Surrogate-model predictions

[ML-estimated hybrid DFT (HSE06)] monoclinic HfO2 [P2_1/c], N interstitial complexed with a substitutional Y impurity at the Hf site (N_{i}–Y_{Hf}) (remark: shallow levels aren't counted): (−4/−2) transition level below the conduction band = 1.78 eV
[ML-predicted hybrid DFT (HSE06)] GaN, Be interstitial complexed with a substitutional Te impurity at the N site (Be_{i}–Te_{N}) (remark: shallow levels aren't counted): (+1/+3) transition level below the conduction band = 0.38 eV
[ML-hybrid DFT (HSE06)] zinc-blende GaAs [F-43m], Ga on As's site next to Nb on Ga's site (remark: shallow levels aren't counted): (−1/0) acceptor level below the conduction band = 0.25 eV
[ML-predicted hybrid DFT (HSE06)] tetragonal SrTiO3 [I4/mcm], substitutional Y impurity at the Ti site complexed with a substitutional Be impurity at the Ti site (Y_{Ti}–Be_{Ti}) (remark: shallow levels aren't counted): (−3/−1) transition level below the conduction band = 2.36 eV
[ML-hybrid DFT (HSE06)] AlN, substitutional Sc impurity at the Al site complexed with a substitutional Mg impurity at the Al site (Sc_{Al}–Mg_{Al}) (remark: shallow levels aren't counted): (−1/0) acceptor level below the conduction band = 4.88 eV
[ML-estimated hybrid DFT (HSE06)] HfZrO4 [Pc], As on Zr's site next to interstitial H, an ordered alloy (remark: shallow levels aren't counted): (0/+2) transition level below the conduction band = 2.39 eV